These calculated values have been blurred a little, so none is exact

{"formula": "alpha-Al₂O₃", "sg": "#167", "case": "Hf_Al–Mg_Al", "xc": "approximate HSE06", "acceptor ionization energy (0/-1) [eV]": 7.32}
{"formula": "wurtzite GaN", "sg": "P63mc", "case": "C on N's site next to Cd on Ga's site", "xc": "approximate HSE06", "ε(-1/-2) − Ev [eV]": 2.08}